# Estimates from a network trained on simulations for known or invented materials

I4/mmm CaO2(001)/Fm-3m ZrO2(110) heterojunction by ML-r²SCAN+rVV10 with HSE06 band edges -> valence-band edge of CaO2 above that of ZrO2 0.27 eV